Sr3La2Ta2Cu2N8 (P-4m2, #115) was studied in ML-r2SCAN meta-GGA (remark: without LO-TO splitting), where its highest zone-center phonon frequency equals 855 cm⁻¹. Within ML-r2SCAN meta-GGA, palladium zinc oxide (Pd2ZnO8) (P2_1/c, #14) (remark: without LO-TO splitting) is found to have a highest zone-center phonon frequency of 971 cm⁻¹. K6Na4Ni15S12O8 (Cc, #9) was studied in ML-r2SCAN meta-GGA (remark: without LO-TO splitting), where its highest zone-center phonon frequency equals 739 cm⁻¹. Within ML-r2SCAN meta-GGA, calcium silicide (Ca5Si3) (P6_3/mcm, #193) (remark: without LO-TO splitting) is found to have a highest zone-center phonon frequency of 318 cm⁻¹. Gd7TiAgAs16Au7 (Pnma, #62) was studied in ML-r2SCAN meta-GGA (remark: without LO-TO splitting), where its highest zone-center phonon frequency equals 249 cm⁻¹. bismuth nickel platinum oxide (BiNiPtO6) (P-1, #2) was studied in ML-r²SCAN+U (remark: without LO-TO splitting), where its highest zone-center phonon frequency equals 650 cm⁻¹. calcium oxide (Ca6O5) (C2/m, #12) was studied in ML-r²SCAN+rVV10 (remark: without LO-TO splitting), where its highest zone-center phonon frequency equals 456 cm⁻¹. o-MoRuP was studied in ML-r2SCAN meta-GGA (remark: without LO-TO splitting), where its highest zone-center phonon frequency equals 429 cm⁻¹. Within ML-r²SCAN+U, Ba2VSO6 (Fm-3m, #225) (remark: without LO-TO splitting) is found to have a highest zone-center phonon frequency of 764 cm⁻¹. Within ML-HSE06 hybrid DFT, cesium rubidium zirconium telluride (CsRbZrTe3) (P2_1/c, #14) (remark: without LO-TO splitting) is found to have a highest zone-center phonon frequency of 226 cm⁻¹. Within ML-r2SCAN meta-GGA, langasite-type Ca3Ga3TaSi2O14 (remark: without LO-TO splitting) is found to have a highest zone-center phonon frequency of 989 cm⁻¹. Within ML-r2SCAN meta-GGA, CaNi3Se4 (R-3m) (remark: without LO-TO splitting) is found to have a highest zone-center phonon frequency of 266 cm⁻¹.